Source of all values: a machine-learned model estimating the named method's output, not calculations or measurements. Some random noise has been added.

When Mn at an interstitial site located at the Si(111)/CrGe boundary (remark: an idealized interface) is treated with estimated r2SCAN, the segregation energy (final minus initial energy as the dopant leaves the semiconductor interior for the best interface site) is -2.1 eV.
With estimated r2SCAN, the relaxed work of separation for an interface holding 5.5 Cr atoms per square nanometre between In(101) and La2SiO5(-101) (X1 oxyorthosilicate structure) (remark: not checked against measurements) is about 0.62 J/m².
For zinc-blende GaP containing a single vanadium interstitial and an extra S atom between lattice sites as nearest neighbours (remark: all defects neutral), the pair binding energy at the estimated HSE06 level of theory is 1.8 eV.
The entry for O at an interstitial site sitting between the CoAl (CsCl type) film and the Si(001) surface (remark: an idealized interface) records the estimated r2SCAN segregation energy per dopant atom as about -0.96 eV.
